Throughout this document, values are a machine-learned model's estimates of what the named functional would produce, not calculations or measurements. Some random noise has been added.

For the N-on-Se substitution adjacent to a single Sb atom replacing W in monolayer WSe2, the pair binding energy (neutral charge states, negative if unbound) expected from ML-predicted HSE06 is 1.1 eV.
ML-predicted HSE06 neutral-pair binding energy (positive when the pair is more stable than its separate neutral parts) for a pair of adjacent defects in bulk 2H-WS2 comprising substitutional Mn on the W site and an interstitial Nb atom: about 1.7 eV.
Entry for one Cl atom in place of a host O atom with Nb occupying one Ge site as its nearest neighbour in quartz-type GeO2 (remark: all defects neutral): ML-predicted HSE06 binding energy = about 1.1 eV.
For In at a site normally held by Ti directly beside a single Ba atom replacing Ti in rutile TiO2, the neutral-state binding energy at the ML-predicted HSE06 level of theory is -0.3 eV.
The ML-predicted HSE06 functional places the neutral-pair binding energy (positive when the pair is more stable than its separate neutral parts) for the 1NN complex of a single Ti atom replacing Si with substitutional Bi on the C site in 4H-SiC at 1.6 eV.
If ML-predicted HSE06 is used for Co on the Ga sublattice as a nearest neighbour of a single Ni atom replacing Ga in In0.5Ga0.5As, with In and Ga in alternate (001) planes (the real alloy is mostly random), the resulting complex binding energy (sum of the two neutral formation energies minus that of the neutral pair) is 0.4 eV.
With exchange and correlation described by ML-predicted HSE06, the binding energy for the nearest-neighbour pair of one Sb atom in place of a host O atom and an extra Ti atom between lattice sites in CeO2 (Fm-3m) (remark: all defects neutral) is about 1.75 eV.
